A fitted model's guesses for possibly hypothetical materials (not first-principles results)

K2Mg2Be3F12 in P213 / ML-DFT-r2SCAN / mean electron effective mass 0.59 m_e
TlMgCsCl$_4$ in P2$_1$/m / ML-r2SCAN+rVV10 / mean electron effective mass 0.92 m_e
PtAl$_2$Ta$_2$HfO$_{12}$ in P4$_2$nm / ML-DFT-r2SCAN / mean electron effective mass 0.95 m_e
ordered Mg$_{0.5}$Zn$_{0.5}$Se in Pmc2$_1$ / ML-r2SCAN+rVV10 / mean electron effective mass 0.186 m_e